Rough figures, taken from calculations and perturbed at random

Within approximate r2SCAN, H(i) carrying total charge +1 in SiC (4H) is found to have a long-range migration barrier (within the (0 0 1) plane) of 0.82 eV. Within approximate HSE06, Ge on Zr's site next to Nb on Zr's site in monoclinic ZrO2 (P21/c) is found to have a CBM-referenced depth of ε(+2/+1) of 4.58 eV. A S atom occupying an O site in monoclinic HfO2 was studied in approximate HSE06 (remark: the host may rearrange around S_O(+6); S_O(+6) may not be converged), where its thermodynamic charge transition level (+6/+4) from the valence band equals 0.87 eV. Ga(i), q = +3 in Al2O3 (corundum) was studied in approximate r2SCAN, where its long-range migration barrier (in all three dimensions) equals 2.63 eV. Within approximate HSE06, an Y_Zr substitution beside W in place of one Hf atom in HfZrO4 (Pc) (an ordered alloy) is found to have an energy lowering upon pairing, W_Hf(0) + Y_Zr(-1) → W_Hf–Y_Zr(-1) of -0.35 eV. The nearest-neighbour configuration of one F atom in an interstitial position and the Mn_Ga substitutional defect in wurtzite GaN was studied in approximate HSE06 (remark: Mn_Ga–F_i can rearrange into a lower defect), where its transition level above valence band (+1/0) equals 0.47 eV.